Predictions of a model fitted to DFT for possibly hypothetical materials (not simulated directly):

cobalt gallium selenide CoGa2Se4 (#82) | ML-DFT (r2SCAN) | cohesive energy (E_coh): 3.51 eV per atom
Bi3Ge2O30Sr10Ti5 (#6) | ML-DFT (r2SCAN) | cohesive energy (E_coh): 5.64 eV per atom
C5Cd10Ge10Ti4Zr6 (#31) | ML-DFT (r2SCAN) | cohesive energy (E_coh): 4.47 eV per atom
Cs5Mo4O16P (#2) | ML-DFT (r2SCAN) | cohesive energy (E_coh): 5.15 eV per atom
intermetallic Ta3MnRu4 (#47) | ML-DFT (r2SCAN) | cohesive energy (E_coh): 7.00 eV per atom
Sr4Sc6WO16 (I-43m) | ML-DFT (r2SCAN) | cohesive energy (E_coh): 6.59 eV per atom
intermetallic Mn3Nb4Re3Tc2 (#194) | ML-DFT (r2SCAN) | cohesive energy (E_coh): 6.13 eV per atom
intermetallic Zr2Tm16Al (#160) | ML-DFT (r2SCAN) | cohesive energy (E_coh): 4.50 eV per atom
Al3As2Sc4 (#64) | ML-DFT (r2SCAN) | cohesive energy (E_coh): 4.48 eV per atom
intermetallic Ti16Ag7Pd (#164) | ML-DFT (r2SCAN) | cohesive energy (E_coh): 4.17 eV per atom
PaNiIr4 (F-43m) | ML-DFT (r2SCAN) | cohesive energy (E_coh): 6.96 eV per atom
intermetallic CaY3Pt2 (#26) | ML-DFT (r2SCAN) | cohesive energy (E_coh): 5.26 eV per atom
strontium thallium nitride Sr3TlN (#12) | ML-DFT (r2SCAN) | cohesive energy (E_coh): 2.98 eV per atom
NiSi5Te12 (C2/m) | ML-r²SCAN+rVV10 | cohesive energy (E_coh): 3.34 eV per atom
Ca2Pd4Sn3As (P-4m2) | ML-DFT (r2SCAN) | cohesive energy (E_coh): 4.00 eV per atom
zirconium chromium arsenide ZrCr6As6 (#44) | ML-DFT (r2SCAN) | cohesive energy (E_coh): 3.78 eV per atom